Surrogate-model predictions

Crystal, System, Functional, Binding energy with pair and constituents neutral [eV]
monoclinic HfO2, first-neighbour pair formed by a single Zr atom replacing Hf and an extra Be atom between lattice sites, surrogate HSE06, 0.11